Estimated by a model fitted to DFT

[ML-predicted r²SCAN+rVV10] hexagonal BaAg₅ (101̄0)/CsCl-type TbZn (100): ideal work of separation (W_sep) = 2.18 J/m²
[ML-predicted r²SCAN+rVV10] fluorite-type nickel disilicide (111)/cubic lanthanum tristannide (111): ideal work of separation (W_sep) = 1.7 J/m²
[ML-predicted r²SCAN+rVV10] cubic TiIr₃ (100)/rhombohedral cadmium cyanamide (112̄0) (remark: this method failed a lab check: work of separation): ideal work of separation (W_sep) = 2.34 J/m²
[ML-predicted r²SCAN+rVV10] rhombohedral KErTe₂ (101̄1)/trigonal SrMg₂As₂ (101̄1): ideal work of separation (W_sep) = 0.53 J/m²